Compound  Symmetry  Functional  Permittivity at 633 nm (ε2)
tetragonal La<sub>2</sub>Ta<sub>4</sub>AuSb<sub>3</sub>  P-4m2  ML-r2SCAN  18.7
orthorhombic CoCu<sub>4</sub>Ir<sub>3</sub>Pd<sub>4</sub>Rh<sub>4</sub>  Pmm2  ML-r2SCAN  29.4
ScPd7Ga2  I4/mmm  ML-r2SCAN  28.3
InTiWN2  P3m1  ML-r2SCAN  19.6
orthorhombic Ca<sub>3</sub>Mg<sub>4</sub>Al<sub>4</sub>  Immm  ML-r2SCAN  28.6
hexagonal BaRuIn  P-62m  ML-r2SCAN  17.7
monoclinic Ta<sub>2</sub>S  C2/m  ML-r2SCAN  21.3
orthorhombic SrCaAl<sub>2</sub>Cu<sub>2</sub>Pd<sub>4</sub>  Pnma  ML-r2SCAN  11.2
rhombohedral Zr<sub>2</sub>Al<sub>4</sub>C<sub>5</sub>  R-3m  ML-r2SCAN  9.9
orthorhombic HfZrZn<sub>10</sub>Pd<sub>6</sub>Rh<sub>6</sub>  Cmmm  ML-r2SCAN  21.6
triclinic Zn<sub>36</sub>CdAs<sub>7</sub>Pt<sub>2</sub>  P1  ML-r2SCAN  33.7
Rh2CuSi2  P4/mbm  ML-r2SCAN  14.6